Surrogate-model predictions

cubic PbSe(111) grown on monoclinic Ba<sub>2</sub>Bi<sub>2</sub>O<sub>5</sub>(10-1) by ML-predicted r²SCAN+rVV10 → interface separation energy 0.71 J/m²
Fm-3m NiSi2(110) on I4/mmm In(001) by ML-predicted r²SCAN+rVV10 → interface separation energy 1.24 J/m²
δ-Ni<sub>2</sub>Si(100) grown on hexagonal ScB<sub>2</sub>(11-20) by ML-predicted r²SCAN+rVV10 → interface separation energy 3.95 J/m²
RuAl(110) in contact with RuO<sub>2</sub>(110) (rutile type) by ML-predicted r²SCAN+rVV10 (remark: this method has passed no lab check, and failed one on pairs that react) → work of interfacial separation per unit area 3.24 J/m²
Fm-3m LaSe(100) on Cmcm Hf3AlN(001) by ML-predicted r²SCAN+rVV10 → interface separation energy 1.52 J/m²
Ta(110) in contact with HfSi(111) (FeB type) by ML-predicted r²SCAN+rVV10 (remark: this method has passed no lab check, and failed one on pairs that react) → work of interfacial separation per unit area 3.74 J/m²
rhombohedral NaHF<sub>2</sub>(01-12) grown on orthorhombic BeSiN<sub>2</sub>(010) by ML-predicted r²SCAN+rVV10 → interface separation energy 1.7 J/m²
orthorhombic SiSe<sub>2</sub>(110) grown on tetragonal ZnGeAs<sub>2</sub>(100) by ML-predicted r²SCAN+rVV10 → interface separation energy 0.24 J/m²
antifluorite Na<sub>2</sub>Te(110) grown on tetragonal BaTiO<sub>3</sub>(110) by ML-predicted r²SCAN+rVV10 → interface separation energy 0.93 J/m²
wurtz-stannite Cu<sub>2</sub>CdSiSe<sub>4</sub>(010) grown on cubic SnTe(111) by ML-predicted r²SCAN+rVV10 → interface separation energy 0.31 J/m²
tetragonal TiAlN<sub>2</sub>(001) [rock salt (100)] grown on tetragonal BiOBr(001) by ML-predicted r²SCAN+rVV10 (remark: this method failed a lab check: work of separation) → interface separation energy 0.83 J/m²
P63/mmc BaAgSb(10-12) on P63/mmc BN(0001) by ML-predicted r²SCAN+rVV10 → interface separation energy 0.31 J/m²
tetragonal GeO<sub>2</sub>(110) grown on delafossite CuCrO<sub>2</sub>(1-102) by ML-predicted r²SCAN+rVV10 → interface separation energy 2.17 J/m²
pyrite-type RuTe<sub>2</sub>(110) grown on antifluorite Na<sub>2</sub>Te(110) by ML-predicted r²SCAN+rVV10 → interface separation energy 0.54 J/m²
rhombohedral IrF<sub>3</sub>(10-14) grown on rhombohedral GaF<sub>3</sub>(10-14) by ML-predicted r²SCAN+rVV10 → interface separation energy 2.78 J/m²
P6/mmm TaB2(10-11) on Fm-3m HoS(100) by ML-predicted r²SCAN+rVV10 → interface separation energy 1.66 J/m²